# Predictions of a model fitted to DFT for known or invented materials (not first-principles results)

At the ML-hybrid DFT (HSE06) level, C<sub>9</sub>H<sub>7</sub>N<sub>3</sub>OS (Cc) shows a predicted band gap of 3.47 eV.
According to ML-HSE06 with spin–orbit coupling, ZnS0.5Te0.5/GaAs0.5P0.5 on GaAs0.1875P0.8125(110) (remark: this method failed a lab check) has a hole barrier from the first layer into the second of -0.11 eV.
According to ML-r²SCAN+rVV10, amorphous Co60Na24B16 oxide (remark: a learned potential made the glass) has a formation energy of -1.84 eV/atom.
At the ML-RPBE level, the (011) surface of HfMo2N4 (Pnnm) shows an adsorption energy of OH by RPBE of -1.42 eV.
At the ML-r²SCAN+rVV10 level, Ce(001) on MoB(112) (α-MoB structure) (remark: this method failed a lab check) shows a work of separation of 3.45 J/m².
According to ML-HSE06 with spin–orbit coupling, the interface of SiGe (12.5% Ge) with SiGe (78.125% Ge), pseudomorphic on Si(001) (remark: this method failed a lab check) has an electron barrier from the first layer into the second of 0.25 eV.
At the ML-r²SCAN+U level, a neutral O vacancy in Ni2Ta2O7 (P21/c) (O-rich) shows a defect formation energy of 5.56 eV.
According to ML-DFT (r2SCAN), the (110) surface of RuGe2 (I4/mcm) has a work function of 4.62 eV.
At the ML-DFT (r2SCAN) level, V4SiC2S (P-6m2) shows an energy of formation of -0.71 eV/atom.
According to ML-r²SCAN+rVV10 with HSE06 band edges, V(110) on SiC(10−10) (4H structure) has an electron barrier of 1.43 eV.
At the ML-r²SCAN+rVV10 level, the BaCu<sub>2</sub>O<sub>2</sub> (001)/Ba<sub>2</sub>Bi<sub>2</sub>O<sub>5</sub> (100) interface (remark: this method failed a lab check) shows a work of separation of 0.93 J/m².
According to ML-r²SCAN+U and HSE06, CoW<sub>3</sub>(PO<sub>4</sub>)<sub>6</sub> (P1) has a static permittivity of 10.0.
According to ML-r²SCAN with HSE06's shift, a-TeO<sub>2</sub>-Nb<sub>2</sub>O<sub>5</sub>-La<sub>2</sub>O<sub>3</sub> (molar ratio 68.4:21.1:10.5) (remark: a learned potential made the glass; this method failed a lab check) has a predicted Tauc gap of 3.78 eV.
According to ML-r²SCAN and r²SCAN+rVV10, ZnBi<sub>2</sub>O<sub>3</sub>Br<sub>2</sub> (Pnma) has an electronic permittivity of 4.82.
According to ML-DFT (r2SCAN), PrAl6Tc9Ge3 (Pnma) has a phonon-limited resistivity at 300 K of 117 μΩ cm.
According to ML-r²SCAN+rVV10 with HSE06 band edges, ThOS (001) on top of Ba<sub>2</sub>ZrS<sub>4</sub> (001) has a valence offset (film less substrate) of -0.45 eV.